Estimated by a model fitted to DFT

* Rh(111) deposited on anti-CdI2-structured Ta2C(01−12): ML-estimated r²SCAN+rVV10 (remark: this method has passed no lab check, and failed one on pairs that react) work of interfacial separation per unit area 4.8 J m-2